Machine-learning estimates, not calculations

ML-estimated r2SCAN+rVV10 predicts that tetragonal AuI (001) covered by monoclinic Pt₆Si₅ (001) (remark: this method failed a lab check: work of separation) has a work of separation of 0.56 J/m².

ML-estimated r2SCAN+rVV10 gives fcc Pt (110) covered by trigonal TiSe₂ (0001) a work of separation of 1.61 J/m².

ML-estimated r2SCAN+rVV10 gives C15 LuIr₂ (100) covered by B2 VTc (111) a work of separation of 4.75 J/m².

ML-estimated r2SCAN+rVV10 predicts that L12 ThRh₃ (100) covered by cubic ZrIr₃ (111) has a work of separation of 4.5 J/m².

ML-estimated r2SCAN+rVV10 predicts that β-PbF₂ (110) covered by chalcopyrite CuAlTe₂ (001) has a work of separation of 0.32 J/m².

ML-estimated r2SCAN+rVV10 gives Immm V3B4(110) on P4/mbm Mo3B2(110) a work of separation of 5.54 J/m².

ML-estimated r2SCAN+rVV10 predicts that cubic YPt₃ (110) covered by cubic Ca (111) has a work of separation of 3.68 J/m².

ML-estimated r2SCAN+rVV10 predicts that cubic HfO₂ (111) covered by hexagonal Ho (0001) (remark: this method failed a lab check: work of separation) has a work of separation of 2.14 J/m².

ML-estimated r2SCAN+rVV10 predicts that B2 TiTc (111) covered by tetragonal CrO₂ (101) has a work of separation of 4.48 J/m².

ML-estimated r2SCAN+rVV10 gives P-3m1 SiTe2(0001) on P63/mmc WSe2(0001) (remark: this method failed a lab check: work of separation) a work of separation of 0.27 J/m².

ML-estimated r2SCAN+rVV10 predicts that Fddd TiGe2(010) on F-43m CdSe(111)A (remark: this method failed a lab check: work of separation) has a work of separation of 1.1 J/m².

ML-estimated r2SCAN+rVV10 gives fcc Al (100) covered by cubic LaPd₃ (100) a work of separation of 3.84 J/m².

ML-estimated r2SCAN+rVV10 gives hexagonal Zr₃Al₃C₅ (0001) covered by hexagonal TiB₂ (101̄1) a work of separation of 2.52 J/m².

ML-estimated r2SCAN+rVV10 gives L12 NbIr₃ (100) covered by tetragonal CuAu (101) a work of separation of 3.86 J/m².

ML-estimated r2SCAN+rVV10 gives tetragonal SrMoO₄ (001) covered by tetragonal LaCuOS (001) a work of separation of 0.83 J/m².

ML-estimated r2SCAN+rVV10 gives trigonal CaMg₂As₂ (0001) covered by ferroelectric orthorhombic ZrO₂ (100) a work of separation of 1.54 J/m².